Rough figures, taken from calculations and perturbed at random

At the approximate DFT-HSE06 level, N on O's site next to Si on Hf's site in monoclinic HfO2 [P21/c] shows a complex binding energy (EF at midgap, > 0 is attractive) of 0.75 eV. According to approximate DFT-HSE06, the As_Si–C_O pair in α-quartz SiO2 [P3221] (remark: As_Si–C_O can rearrange into a lower defect; the host may rearrange around As_Si–C_O(+2)) has a complex binding energy (As_Si^• + C_O^• -> (As_Si-C_O)^••, > 0 is attractive) of 1.1 eV. According to approximate DFT-HSE06, the Se_As–Zn_Ga pair in GaAs has a complex binding energy (neutral defects, > 0 is attractive) of 1.68 eV. According to approximate DFT-HSE06, the Y_Al–O_i pair in alpha-Al2O3 has a complex binding energy (Y_Al^• + O_i^• -> (Y_Al-O_i)^••, > 0 is attractive) of 0.65 eV. According to approximate DFT-HSE06, the Ga_In–Si_In pair in c-In2O3 has a complex binding energy (Fermi level at the host's own trapped hole's level, > 0 is attractive) of 0.49 eV. At the approximate DFT-HSE06 level, the C_Si–Fe_i pair in Si shows a complex binding energy (EF at the VBM, > 0 is attractive) of -0.08 eV. According to approximate DFT-HSE06, Sn on In's site next to a vacancy of In in InGaZnO4 [P2/m] (an ordered alloy) has a complex binding energy (Sn_In^• + V_In′′′ -> (Sn_In-V_In)′′, > 0 is attractive) of 0.92 eV. At the approximate DFT-HSE06 level, the Al_Ge–V_O pair in alpha-quartz GeO2 shows a complex binding energy (neutral defects, > 0 is attractive) of 1.61 eV. According to approximate DFT-HSE06, the C_O–Ge_Zr pair in monoclinic ZrO2 (remark: the host may rearrange around C_O–Ge_Zr(+6); C_O–Ge_Zr(+6) may not be converged; C_O(+6) may not be converged) has a complex binding energy (C_O^•••••• + Ge_Zr^× -> (C_O-Ge_Zr)^••••••, > 0 is attractive) of 0.92 eV. At the approximate DFT-HSE06 level, the Al_Zr–Mg_Hf pair in monoclinic ordered Hf0.5Zr0.5O2 [Pc] (compositionally ordered alloy) (remark: the host may rearrange around Al_Zr–Mg_Hf(0); Al_Zr–Mg_Hf can rearrange into a lower defect; the host may rearrange around Mg_Hf(0)) shows a complex binding energy (neutral defects, > 0 is attractive) of 1.24 eV. According to approximate DFT-HSE06, the C_i–O_i pair in 4H-SiC [P63mc] has a complex binding energy (C_i′ + O_i^× -> (C_i-O_i)′, > 0 is attractive) of 2.47 eV. At the approximate DFT-HSE06 level, the Cl_Se–In_Zn pair in ZnSe shows a complex binding energy (Cl_Se^• + In_Zn^• + 2 e⁻ -> (Cl_Se-In_Zn)^×, > 0 is attractive) of 1.09 eV. According to approximate DFT-HSE06, Nb on Ti's site next to Y on Ti's site in anatase TiO2 [I41/amd] (remark: the host may rearrange around Nb_Ti–Y_Ti(+2); the host may rearrange around Y_Ti(+1)) has a complex binding energy (Fermi level at the host's own trapped hole's level, > 0 is attractive) of -0.18 eV. According to approximate DFT-HSE06, the N_O–Si_Zn pair in ZnO has a complex binding energy (neutral defects, > 0 is attractive) of 2.46 eV. According to approximate DFT-HSE06, the P_N–Sn_Ga pair in GaN has a complex binding energy (neutral defects, > 0 is attractive) of -0.26 eV. At the approximate DFT-HSE06 level, the F_O–N_O pair in bixbyite Y2O3 shows a complex binding energy (F_O^• + N_O′ -> (F_O-N_O)^×, > 0 is attractive) of 0.51 eV. At the approximate DFT-HSE06 level, C on O's site next to Ge on Ga's site in β-Ga2O3 [C2/m] shows a complex binding energy (EF at midgap, > 0 is attractive) of -0.16 eV. According to approximate DFT-HSE06, the Si_In–H_i pair in InP has a complex binding energy (Si_In^• + H_i^• -> (Si_In-H_i)^••, > 0 is attractive) of -0.25 eV. According to approximate DFT-HSE06, the Al_Ge–N_Ge pair in Ge has a complex binding energy (neutral defects, > 0 is attractive) of 1.91 eV. According to approximate DFT-HSE06, the Zn_Ga–H_i pair in GaP has a complex binding energy (Zn_Ga′ + H_i^• -> (Zn_Ga-H_i)^×, > 0 is attractive) of 0.78 eV. According to approximate DFT-HSE06, the Zn_Ga–H_i pair in GaSb has a complex binding energy (Zn_Ga′ + H_i^• -> (Zn_Ga-H_i)^×, > 0 is attractive) of 0.17 eV. At the approximate DFT-HSE06 level, the Si_B–H_i pair in c-BAs shows a complex binding energy (neutral defects, > 0 is attractive) of 2.4 eV. According to approximate DFT-HSE06, the Re_W–V_W pair in 2H-WS2 (remark: the donor level of Re_W is probably too deep) has a complex binding energy (neutral defects, > 0 is attractive) of 1.86 eV.